Read every value below as a machine-learned estimate of what the stated method would give, not as a calculation or measurement. Some random noise has been added.

Property: neutral binding energy (referenced to the two isolated neutral defects, positive if pairing is favoured); system: the Br_Si substitutional defect as a nearest neighbour of the Ge_Si substitutional defect in Si (Fd-3m); estimated HSE06 value: 0.0 eV.
Q: What is the estimated r2SCAN work of separation (relaxed separated slabs minus the joined interface, per unit area, with the impurity on its preferred side) for TiN(001) bonded to Ru-ended caesium chloride-type RuSi(111) with an amount of P equivalent to 1/2 ML in between (remark: not checked against measurements)? A: 0.4 J/m².
If estimated HSE06 is used for the nearest-neighbour configuration of the Br-on-Se substitution and an adsorbed W atom in monolayer MoSe2, the resulting pair binding energy (energy of the isolated neutral defects minus that of the neutral pair) is about 2.21 eV.
The relaxed separation work (lower of the values for leaving the impurity on the film or on the substrate) that estimated r2SCAN+rVV10 assigns to a layer of Ru(0001) on a substrate of Si-ended La2SiO5(010) (X1 oxyorthosilicate structure) with 8.1e14 atoms/cm² of O sandwiched between them (remark: this method failed a lab check: a work of adhesion's change between two substrates) is about 0.7 J/m2.
For ScGa2 (relaxed from COD 1523235) on Si(001) with Mg on the Si sublattice at the interface (remark: an idealized interface), the solute segregation energy (energy with the dopant at its preferred interface site less that with it in the semiconductor) expected from estimated r2SCAN is -2.62 eV.
The estimated r2SCAN+rVV10 prediction for the work of separation (relaxed separated slabs minus the joined interface, per unit area, with the impurity on its preferred side) of Nb(110) deposited over C at a dose of 3.3e14 cm^-2 on TiAl-ended antiperovskite-type Ti3AlC(111) (remark: this method has passed no lab check, and failed one on pairs that react) is about 4.96 J/m².
If estimated HSE06 is used for La2O3 (P-3m1) containing an interstitial Ru atom and H substituting for O as nearest neighbours, the resulting binding energy (cost of moving the two defects far apart, all species neutral) is 3.0 eV.
The value we adopt for the estimated r2SCAN best-site segregation energy (interface minus semiconductor interior) of an interface between ScPd3 and Ge(111) containing Co at an interstitial site (remark: an idealized interface) is -1.9 eV.
The value we adopt for the estimated r2SCAN interfacial segregation energy (energy at the preferred interface site, taking the semiconductor interior as zero) of the HfGe/Si(001) heterointerface hosting Ti at an interstitial site (remark: an idealized interface) is about -4.0 eV.
Going by estimated HSE06, the interstitial trapping energy for the Ti interstitial attached to a vacancy decorated with two Ga on adjacent substitutional sites in silicon (remark: all defects neutral) should be 2.14 eV.
Property: neutral-pair binding energy (positive when the pair is more stable than its separate neutral parts); system: BeO (P63mc) containing one Ca atom in place of a host Be atom and Zr substituting for Be as nearest neighbours; estimated HSE06 value: 0.59 eV.
Checked the estimated HSE06 binding energy (drop in energy from two distant neutral defects to one neutral pair) for the Au_i defect paired with interstitial Zr at nearest-neighbour distance in SiGe, ordered as zinc blende (the real alloy is random) and got 1.4 eV.
Note that the estimated r2SCAN relaxed work of adhesion for Rh(111) on Ga2O3(100) (β-gallia structure) with a sheet density of 1.0e15 O atoms per cm² where the two meet (remark: not checked against measurements) is 0.02 J/m².
Estimated r2SCAN+rVV10 | the Mo(110)/TiO2-ended SrTiO3(001) (cubic perovskite structure) interface after the addition of 8.2 B atoms per square nanometre (remark: this method failed a lab check: a work of adhesion's change between two substrates) | interfacial work of separation | 3.0 J/m²
The value we adopt for the estimated HSE06 neutral-pair binding energy of a vacancy left by a missing N atom with Sr at a site normally held by B as its nearest neighbour in BN (F-43m) is 9.1 eV.
Estimated HSE06 association energy (energy released on pairing, with all species neutral) for a single Mn interstitial and a single Te atom replacing O in adjacent positions in the Sc2O3 (Ia-3) lattice: 0.0 eV.
